Estimates for ideal, clean interfaces

When Pnma PtGe(001) on Pm-3m ScAl3(100) is calculated with ML-estimated r²SCAN+rVV10, the work of separation (WoS) is 2.43 J/m2.
When cubic TaC(100) deposited on hexagonal Zr(10-10) is calculated with ML-estimated r²SCAN+rVV10, the work of separation (WoS) is 3.66 J/m2.
We ran ML-estimated r²SCAN+rVV10 on hexagonal AuSn(0001) deposited on chalcopyrite AgAlTe$_{2}$(101) (remark: this method failed a lab check: work of separation) and found that its work of separation (WoS) is 1.06 J/m2.
We ran ML-estimated r²SCAN+rVV10 on trigonal Sb$_{2}$Te(0001) deposited on orthorhombic TlAgTe(001) (remark: this method failed a lab check: work of separation) and found that its work of separation (WoS) is 0.24 J/m2.
We ran ML-estimated r²SCAN+rVV10 on cubic NiMnSb(111) deposited on hexagonal Na$_{3}$As(0001) (remark: this method failed a lab check: work of separation) and found that its work of separation (WoS) is 1.07 J/m2.
When I4/mmm La2BiO2(101) on P63mc MgTe(11-20) is calculated with ML-estimated r²SCAN+rVV10 (remark: this method failed a lab check: work of separation), the work of separation (WoS) is 0.67 J/m2.
When cubic MgAg(100) deposited on hexagonal Co(0001) is calculated with ML-estimated r²SCAN+rVV10, the work of separation (WoS) is 2.67 J/m2.
We ran ML-estimated r²SCAN+rVV10 on C2/m NbTe2(20-1) on P63/mmc ZrNi3(10-10) and found that its work of separation (WoS) is 1.91 J/m2.
We ran ML-estimated r²SCAN+rVV10 on the Os(0001)/RuB$_{2}$(210) interface (remark: this method has passed no lab check, and failed one on pairs that react) and found that its interfacial cleavage energy is 4.21 J/m2.
We ran ML-estimated r²SCAN+rVV10 on Pbcn W2C(010) on P-31m PbSb2O6(11-20) (remark: this method failed a lab check: work of separation) and found that its work of separation (WoS) is 3.9 J/m2.
We ran ML-estimated r²SCAN+rVV10 on cubic SrTl(110) deposited on matlockite-type PbBrF(001) (remark: this method failed a lab check: work of separation) and found that its work of separation (WoS) is 0.75 J/m2.
When hexagonal V$_{2}$AlC(0001) deposited on anti-Ruddlesden–Popper Ca$_{4}$Bi$_{2}$O(001) is calculated with ML-estimated r²SCAN+rVV10 (remark: this method failed a lab check: work of separation), the work of separation (WoS) is 1.58 J/m2.
When rhombohedral RbLaO$_{2}$(0001) deposited on tetragonal Cs$_{2}$HgO$_{2}$(110) is calculated with ML-estimated r²SCAN+rVV10, the work of separation (WoS) is 0.26 J/m2.
We ran ML-estimated r²SCAN+rVV10 on Fd-3m C(110) on P-4m2 CdZnTe2(100) [zincblende (110)] and found that its work of separation (WoS) is 1.49 J/m2.
When monoclinic BiO$_{2}$(100) deposited on orthorhombic antiperovskite Ba$_{3}$GeO(010) is calculated with ML-estimated r²SCAN+rVV10, the work of separation (WoS) is 2.36 J/m2.
We ran ML-estimated r²SCAN+rVV10 on monoclinic SrGa$_{4}$O$_{7}$(001) deposited on tetragonal SnO$_{2}$(100) and found that its work of separation (WoS) is 1.66 J/m2.